{"compound": "ZnBPO", "space_group": "No. 160", "system": "(11-20) face", "method": "ML-DFT (r2SCAN)", "specific surface energy [J m-2]": 0.8}
{"compound": "half-Heusler CePtBi", "system": "(311) face", "method": "ML-DFT (r2SCAN)", "specific surface energy [J m-2]": 1.0}
{"compound": "Ba", "space_group": "No. 194", "system": "(10-10) face", "method": "ML-DFT (r2SCAN)", "specific surface energy [J m-2]": 0.3}
{"compound": "LiLaIr6", "space_group": "No. 225", "system": "(331) face", "method": "ML-DFT (r2SCAN)", "specific surface energy [J m-2]": 1.5}
{"compound": "Hf4AlP", "space_group": "No. 97", "system": "(332) face", "method": "ML-DFT (r2SCAN)", "specific surface energy [J m-2]": 2.2}
{"compound": "V7NbGa16", "space_group": "No. 22", "system": "(011) face", "method": "ML-DFT (r2SCAN)", "specific surface energy [J m-2]": 1.5}
{"compound": "TaPdZn", "space_group": "No. 63", "system": "(021) face", "method": "ML-DFT (r2SCAN)", "specific surface energy [J m-2]": 2.1}
{"compound": "TaGe8", "space_group": "No. 139", "system": "(301) face", "method": "ML-DFT (r2SCAN)", "specific surface energy [J m-2]": 0.7}
{"compound": "Cs4Hg2GeSiTe8", "space_group": "No. 29", "system": "(214) face", "method": "ML-r²SCAN+rVV10", "specific surface energy [J m-2]": 0.3}
{"compound": "W11RhSi24", "space_group": "No. 5", "system": "(110) face", "method": "ML-DFT (r2SCAN)", "specific surface energy [J m-2]": 2.1}
{"compound": "LiInTe2O8", "space_group": "No. 15", "system": "(110) face", "method": "ML-DFT (r2SCAN)", "specific surface energy [J m-2]": 0.9}
{"compound": "CsLuZnS3", "space_group": "No. 63", "system": "(113) face", "method": "ML-r²SCAN+rVV10", "specific surface energy [J m-2]": 0.6}
{"compound": "Ag6Ge", "space_group": "No. 166", "system": "(0001) face", "method": "ML-DFT (r2SCAN)", "specific surface energy [J m-2]": 0.8}
{"compound": "ScVSn4Pd", "space_group": "No. 63", "system": "(130) face", "method": "ML-DFT (r2SCAN)", "specific surface energy [J m-2]": 0.9}
{"compound": "V2B2C", "space_group": "P-6m2", "system": "(20-23) surface", "method": "ML-DFT (r2SCAN)", "specific surface energy [J m-2]": 3.1}
{"compound": "CaNi2Ge", "space_group": "No. 59", "system": "(021) face", "method": "ML-DFT (r2SCAN)", "specific surface energy [J m-2]": 1.3}